LiBa4YIr2O12 (space group No. 166), neutral yttrium-site vacancy, Y-rich growth conditions; ML-DFT (r2SCAN); formation energy E_f: 11.05 eV
InC2 (space group No. 164), neutral carbon-site vacancy, C-rich growth conditions; ML-DFT (r2SCAN); formation energy E_f: 2.40 eV
HoCoGe3 (space group No. 65), neutral germanium-site vacancy, Ge-rich growth conditions; ML-DFT (r2SCAN); formation energy E_f: 1.58 eV
W4MnSi2 (space group No. 67), neutral manganese-site vacancy, Mn-rich growth conditions; ML-DFT (r2SCAN); formation energy E_f: 1.68 eV